Calculated results with some random noise added

compound & space group & case & method & remark & pairing energy (positive means attraction) for Fermi energy at the conduction band edge [eV] \\
\hline
zinc-blende SiGe & F-43m & P on Si's site next to Sb on Si's site, an ordered alloy & approximate hybrid DFT (HSE06) & P_Si(+1) can rearrange into a lower defect & -0.1 \\